Estimated by a model fitted to DFT

surrogate r2SCAN+rVV10 predicts that Pmc21 InGaN2(100) [wurtzite (11-20)] on P-3m1 CaZn2As2(10-11) has a work of separation of 1.46 J/m².
surrogate r2SCAN+rVV10 gives Pmmn Cu3Ge(100) on R-3m TlBiTe2(0001) (remark: this method failed a lab check: work of separation) a work of separation of 0.66 J/m².
surrogate r2SCAN+rVV10 gives Pb (110) with a Mo5Si3 (101) overlayer a work of separation of 2.09 J/m².
surrogate r2SCAN+rVV10 predicts that PdTe (10-11) with a PtSb (10-11) overlayer has a work of separation of 1.78 J/m².
surrogate r2SCAN+rVV10 predicts that CaCl2 (100) with a triclinic HfZrO4 (101) [baddeleyite (-101)] overlayer has a work of separation of 0.67 J/m².
surrogate r2SCAN+rVV10 predicts that PdTe2 (0001) with a BaMoO3 (100) overlayer has a work of separation of 1.03 J/m².
surrogate r2SCAN+rVV10 predicts that WC (10-10) with a MoSi2 (101) overlayer has a work of separation of 3.8 J/m².
surrogate r2SCAN+rVV10 gives CuTe (001) with a Nb4AlC3 (0001) overlayer a work of separation of 2.01 J/m².
surrogate r2SCAN+rVV10 gives MoSe2 (0001) with a SrY2O4 (100) overlayer a work of separation of 0.41 J/m².
surrogate r2SCAN+rVV10 predicts that Ni2Ge (001) with a monoclinic MoO2 (100) overlayer has a work of separation of 1.94 J/m².
surrogate r2SCAN+rVV10 predicts that YSi (010) with a CoSi (110) overlayer has a work of separation of 2.6 J/m².
surrogate r2SCAN+rVV10 gives YCu5 (0001) with a FeNi (001) overlayer a work of separation of 3.28 J/m².
surrogate r2SCAN+rVV10 gives PtTe (0001) with an Au (110) overlayer a work of separation of 1.28 J/m².
surrogate r2SCAN+rVV10 predicts that cubic C (111) with a BaAgP (10-10) overlayer has a work of separation of 1.19 J/m².
surrogate r2SCAN+rVV10 predicts that Gd2BiO2 (101) with a tetragonal MoO2 (101) overlayer has a work of separation of 1.95 J/m².
surrogate r2SCAN+rVV10 predicts that CuInO2 (01-12) with a MnBi (10-10) overlayer (remark: this method failed a lab check: work of separation) has a work of separation of 1.05 J/m².